{"compound": "largely disordered FeTl in contact with a-ZrO₂, with 2 interfacial O atoms per nm²", "method": "ML-r²SCAN", "remark": "a learned potential made the glass; this method failed a lab check", "effective work function [eV]": 4.33}
{"compound": "crystalline W3TaN4 on amorphous HfSiO4", "method": "ML-r²SCAN", "remark": "a learned potential made the glass; this method failed a lab check", "effective work function [eV]": 5.13}
{"compound": "Ti3Hf on amorphous HfSiO4 with 2 O/nm² between them", "method": "ML-r²SCAN", "remark": "a learned potential made the glass; this method failed a lab check", "effective work function [eV]": 3.92}
{"compound": "Tl3Co on amorphous HfSiO4", "method": "ML-r²SCAN", "remark": "a learned potential made the glass; this method failed a lab check", "effective work function [eV]": 4.04}
{"compound": "NiSc in contact with a-Al₂O₃, with 4.5 interfacial O atoms per nm²", "method": "ML-r²SCAN", "remark": "a learned potential made the glass; this method failed a lab check", "effective work function [eV]": 3.50}
{"compound": "MoNb in contact with a-SiO₂", "method": "ML-r²SCAN", "remark": "a learned potential made the glass; this method failed a lab check", "effective work function [eV]": 3.93}
{"compound": "crystalline NbTiC₂ in contact with a-HfO₂, with 2 interfacial O atoms per nm²", "method": "ML-r²SCAN", "remark": "a learned potential made the glass; this method failed a lab check", "effective work function [eV]": 5.40}
{"compound": "Cd₃Al in contact with a-SiO₂", "method": "ML-r²SCAN", "remark": "a learned potential made the glass; this method failed a lab check", "effective work function [eV]": 3.85}